Estimated by a model fitted to DFT

* monoclinic ZrO2 [P21/c], Ba on Zr's site next to C on O's site: ML-HSE association energy (neutral defects, isolated defects minus complex) 4.71 eV
* 4H-SiC [P63mc], Be on Si's site next to interstitial K: ML-predicted HSE association energy (Be$_{\mathrm{Si}}^{2-}$ + K$_{\mathrm{i}}^{+}$ ⇌ (Be$_{\mathrm{Si}}$-K$_{\mathrm{i}}$)$^{-}$, isolated defects minus complex) 1.7 eV
* theta-Al2O3 [C2/m], I on O's site next to a vacancy of Al: surrogate HSE association energy (I$_{\mathrm{O}}^{+}$ + V$_{\mathrm{Al}}^{2-}$ ⇌ (I$_{\mathrm{O}}$-V$_{\mathrm{Al}}$)$^{-}$, isolated defects minus complex) 3.93 eV
* monoclinic hafnium dioxide, antisite Hf on the O sublattice paired with a Lu substitutional on Hf (Hf$_{\mathrm{O}}$–Lu$_{\mathrm{Hf}}$): ML-HSE association energy (Hf$_{\mathrm{O}}^{4+}$ + Lu$_{\mathrm{Hf}}^{-}$ ⇌ (Hf$_{\mathrm{O}}$-Lu$_{\mathrm{Hf}}$)$^{3+}$, isolated defects minus complex) 1.39 eV
* α-quartz SiO2 [P3221], Ca on Si's site next to Si on O's site: surrogate HSE association energy (neutral defects, isolated defects minus complex) 6.78 eV
* silicon-I, substitutional Ge paired with interstitial Mn (Ge$_{\mathrm{Si}}$–Mn$_{\mathrm{i}}$): ML-estimated HSE association energy (Ge$_{\mathrm{Si}}^{0}$ + Mn$_{\mathrm{i}}^{+}$ ⇌ (Ge$_{\mathrm{Si}}$-Mn$_{\mathrm{i}}$)$^{+}$, isolated defects minus complex) 0.05 eV
* zinc-blende SiGe [F-43m], Ga on Si's site next to interstitial Cr, an ordered alloy: ML-estimated HSE association energy (neutral defects, isolated defects minus complex) 1.31 eV
* 2H-tungsten diselenide, Ga substitutional on W paired with a Si substitutional on W (Ga$_{\mathrm{W}}$–Si$_{\mathrm{W}}$): ML-estimated HSE association energy (Ga$_{\mathrm{W}}^{0}$ + Si$_{\mathrm{W}}^{0}$ ⇌ (Ga$_{\mathrm{W}}$-Si$_{\mathrm{W}}$)$^{0}$, isolated defects minus complex) 0.37 eV
* CuAu-type In$_{0.5}$Ga$_{0.5}$As, Ca substitutional on Ga paired with a Na substitutional on Ga (Ca$_{\mathrm{Ga}}$–Na$_{\mathrm{Ga}}$), alloy with ordered site occupancy: ML-predicted HSE association energy (E$_F$ at the CBM, isolated defects minus complex) -0.63 eV
* wurtzite aluminum nitride, Fe substitutional on Al paired with a Mg substitutional on Al (Fe$_{\mathrm{Al}}$–Mg$_{\mathrm{Al}}$): ML-HSE association energy (Fe$_{\mathrm{Al}}^{0}$ + Mg$_{\mathrm{Al}}^{0}$ ⇌ (Fe$_{\mathrm{Al}}$-Mg$_{\mathrm{Al}}$)$^{0}$, isolated defects minus complex) 0.5 eV
* rutile stannic oxide [P4$_2$/mnm, No. 136], F substitutional on O paired with a P substitutional on Sn (F$_{\mathrm{O}}$–P$_{\mathrm{Sn}}$): ML-predicted HSE association energy (F$_{\mathrm{O}}^{+}$ + P$_{\mathrm{Sn}}^{+}$ ⇌ (F$_{\mathrm{O}}$-P$_{\mathrm{Sn}}$)$^{2+}$, isolated defects minus complex) 0.09 eV
* IGZO [P2/m, No. 10], O monovacancy paired with interstitial K (V$_{\mathrm{O}}$–K$_{\mathrm{i}}$), alloy with ordered site occupancy: ML-HSE association energy (E$_F$ at the CBM, isolated defects minus complex) 0.33 eV